{"formula": "rhombohedral AlGe3", "sg": "R3m", "xc": "ML-r2SCAN+rVV10", "predicted energy gap [eV]": 0.00}